Estimated by a model fitted to DFT

ML-r2SCAN+rVV10 predicts that Pc Ag2ZnSiS4(010) on P42/mnm SnO2(100) has a work of separation W_sep of 0.48 J m-2. ML-r2SCAN+rVV10 predicts that tetragonal OsAl₂(001) on a tetragonal BPO₄(100) substrate has a work of separation W_sep of 0.97 J m-2. ML-r2SCAN+rVV10 predicts that monoclinic Cu₂SiS₃(010) on a hexagonal GaS(0001) substrate has a work of separation W_sep of 0.21 J m-2. ML-r2SCAN+rVV10 gives the Ir(111)–valentinite-structured Sb₂O₃(100) interface (remark: this method failed a lab check: a work of adhesion's change between two substrates) a work of separation W_sep of 0.77 J m-2. ML-r2SCAN+rVV10 predicts that tetragonal WSi₂(110) on an orthorhombic YCuS₂(001) substrate (remark: this method failed a lab check: work of separation) has a work of separation W_sep of 0.84 J m-2. ML-r2SCAN+rVV10 predicts that P42/mnm Ti2N(111) on Cmcm YSi(010) has a work of separation W_sep of 2.13 J m-2. ML-r2SCAN+rVV10 predicts that Pm-3m AuZn(110) on F-43m TmNiSb(110) (remark: this method failed a lab check: work of separation) has a work of separation W_sep of 2.17 J m-2. ML-r2SCAN+rVV10 gives orthorhombic Sr₂Nb₂O₇(010) on an orthorhombic ZrGeTe₄(010) substrate a work of separation W_sep of 0.23 J m-2. ML-r2SCAN+rVV10 gives tetragonal Ta₂Se(001) on a monoclinic HgCdO₂(100) substrate (remark: this method failed a lab check: work of separation) a work of separation W_sep of 0.62 J m-2. ML-r2SCAN+rVV10 predicts that cubic HfIr₃(111) on a cubic Fe₄N(111) substrate has a work of separation W_sep of 5.67 J m-2. ML-r2SCAN+rVV10 gives the Be(0001)–berlinite-structured AlPO₄(101̄2) interface (remark: this method failed a lab check: a work of adhesion's change between two substrates) a work of separation W_sep of 0.53 J m-2. ML-r2SCAN+rVV10 gives orthorhombic CaZrO₃(100) on an orthorhombic Sb₂Se₃(100) substrate a work of separation W_sep of 0.59 J m-2. ML-r2SCAN+rVV10 gives P42/mnm MoO2(001) on P42/nmc HfO2(001) (remark: this method failed a lab check: work of separation) a work of separation W_sep of 2.53 J m-2. ML-r2SCAN+rVV10 gives orthorhombic Mo₂C(101) on an orthorhombic Co₂Si(100) substrate a work of separation W_sep of 5.36 J m-2. ML-r2SCAN+rVV10 predicts that the Ti(0001)–antifluorite-structured Li₂O(111) interface (remark: this method failed a lab check: a work of adhesion's change between two substrates) has a work of separation W_sep of 1.07 J m-2. ML-r2SCAN+rVV10 predicts that hexagonal NbAu₂(112̄0) on a tetragonal Cu₂ZnGeS₄(001) substrate (remark: this method failed a lab check: work of separation) has a work of separation W_sep of 1.35 J m-2. ML-r2SCAN+rVV10 gives the AgMg(110)–C-terminated antiperovskite-structured Ti₃AlC(111) interface (remark: this method has passed no lab check, and failed one on pairs that react) a work of separation W_sep of 2.77 J m-2. ML-r2SCAN+rVV10 predicts that hexagonal AlN(101̄0) on a cubic ZnRh₂O₄(111) substrate has a work of separation W_sep of 2.98 J m-2. ML-r2SCAN+rVV10 gives the Na(110)–C-terminated ζ-Fe2N-structured W₂C(110) interface (remark: this method has passed no lab check, and failed one on pairs that react) a work of separation W_sep of 1.46 J m-2. ML-r2SCAN+rVV10 gives orthorhombic CaPtO₃(011) on an orthorhombic RuAl₂(001) substrate a work of separation W_sep of 2.77 J m-2. ML-r2SCAN+rVV10 predicts that TiSi₂(010) [Fddd] on a trigonal SrMg₂As₂(101̄1) substrate (remark: this method failed a lab check: work of separation) has a work of separation W_sep of 1.12 J m-2. ML-r2SCAN+rVV10 gives tetragonal NbP(001) on a tetragonal NbRu(110) substrate a work of separation W_sep of 5.02 J m-2. ML-r2SCAN+rVV10 predicts that Fm-3m Pt(100) on R3m InSe(0001) (remark: this method failed a lab check: work of separation) has a work of separation W_sep of 1.22 J m-2. ML-r2SCAN+rVV10 gives hexagonal WC(101̄0) on a tetragonal Pb₂ZrTiO₆(110) [perovskite (100)] substrate (remark: this method failed a lab check: work of separation) a work of separation W_sep of 1.4 J m-2. ML-r2SCAN+rVV10 predicts that trigonal SrMg₂Sb₂(0001) on an orthorhombic FeP₂(101) substrate has a work of separation W_sep of 1.26 J m-2. ML-r2SCAN+rVV10 predicts that Fm-3m Rh(111) on F-43m BAs(111)B (remark: this method failed a lab check: work of separation) has a work of separation W_sep of 3.35 J m-2. ML-r2SCAN+rVV10 predicts that rhombohedral As(0001) on a cubic TmMg(110) substrate has a work of separation W_sep of 1.97 J m-2. ML-r2SCAN+rVV10 predicts that P63/mmc V2AlC(0001) on F-43m LiAlSi(100) (remark: this method failed a lab check: work of separation) has a work of separation W_sep of 3.66 J m-2. ML-r2SCAN+rVV10 gives hexagonal ThNi₂(0001) on a cubic NdPt₂(111) substrate a work of separation W_sep of 3.78 J m-2. ML-r2SCAN+rVV10 predicts that Fm-3m KBr(100) on P-1 HfZrO4(110) [baddeleyite (110)] has a work of separation W_sep of 0.58 J m-2. ML-r2SCAN+rVV10 predicts that tetragonal Mo₃B₂(110) on a cubic K₂S(110) substrate (remark: this method failed a lab check: work of separation) has a work of separation W_sep of 1.1 J m-2. ML-r2SCAN+rVV10 predicts that R-3m Sb2Te2Se(0001) on R-3m Sb2Te3(0001) has a work of separation W_sep of 0.33 J m-2.